Ga14Si7Te7Au2Se3 (Cm), Te on Ga's site; ML-HSE06 hybrid DFT (remark: further charges may be stable); (0/−1) acceptor level above the valence band 0.3 eV
ordered Hf₀.₂₅Zr₀.₇₅O₂ (I-42m, No. 121), cobalt-on-hafnium substitution (Co_Hf); ML-HSE06 hybrid DFT (remark: further charges may be stable); (0/−1) acceptor level above the valence band 1.1 eV
LiBiS2 (R-3m), Bi on S's site; ML-r2SCAN with HSE06 band edges (remark: further charges may be stable); (0/−1) acceptor level above the valence band 0.8 eV
ordered AgIn₀.₅Ga₀.₅Te₂ (I-4, No. 82), nitrogen-on-tellurium substitution (N_Te); ML-DD-RSH-CAM (remark: further charges may be stable); (0/−1) acceptor level above the valence band 0.0 eV
BaC₄Mg₃O₁₂ (R32, No. 155), fluorine-on-oxygen substitution (F_O); ML-r2SCAN with HSE06 band edges (remark: further charges may be stable); (0/−1) acceptor level above the valence band 4.0 eV
KNa₄NbO₅ (P-1, No. 2), potassium vacancy (V_K); ML-HSE06 hybrid DFT (remark: further charges may be stable); (0/−1) acceptor level above the valence band 0.8 eV
ordered Sr₀.₅Ca₁.₅Ge (Pmc2₁, No. 26), boron-on-germanium substitution (B_Ge); ML-r2SCAN with HSE06 band edges (remark: further charges may be stable); (0/−1) acceptor level above the valence band 0.5 eV
Al₂Ca₃O₁₂Si₃ (Ia-3d, No. 230), ruthenium-on-aluminum substitution (Ru_Al); ML-HSE06 hybrid DFT (remark: further charges may be stable); (0/−1) acceptor level above the valence band 5.4 eV
CdCu₂S₂Se₂Sn (Fmm2, No. 42), antimony-on-tin substitution (Sb_Sn); ML-HSE06 hybrid DFT (remark: further charges may be stable); (0/−1) acceptor level above the valence band 1.0 eV
CrGeS₃SeTl (P2₁/m, No. 11), chromium vacancy (V_Cr); ML-r2SCAN with HSE06 band edges (remark: further charges may be stable); (0/−1) acceptor level above the valence band 0.3 eV
InScTe₃ (Cmc2₁, No. 36), carbon-on-indium substitution (C_In); ML-r2SCAN+rVV10 with HSE06 band edges (remark: further charges may be stable); (0/−1) acceptor level above the valence band 0.2 eV
GeO₄Ti (Cmmm, No. 65), aluminum-on-titanium substitution (Al_Ti); ML-DD-RSH-CAM (remark: further charges may be stable); (0/−1) acceptor level above the valence band 1.1 eV